Estimates, from a fitted model

ML-estimated static dielectric constant
Mn2CrTaS6: 22
HgI0.8O0.2: 16
tetragonal ErMnPO (space group P4/nmm): 18
Cs4EuPt2I8Cl2: 6.5
BaMnV2O7: 12
RbVCuO4 (space group Imma): 9
KTa0.72Nb0.001O3.279: 9
Rb2CdI4: 6.1
C0.8As0.2: 6.2
Ba4PrB3O10: 12
Sc3PbI2Cl9: 8
Gd0.59VFe0.41O4: 14
KHo2GaO5: 14
Ni4PrB3O10: 10
Mg2.98Ca0.02V2O8: 9
CsH5K2O7W: 6.9
Be0.25Mg0.75O: 10
monoclinic Sr4NdLa3O10 (space group Cm): 25
Li2CdTiO4: 15
Na3SbF6: 6.4
Y2MnCuO6: 17
Ta2V2Ag2Te2O15: 37
YbZrNbO6: 24
Sm2Pt2O7: 14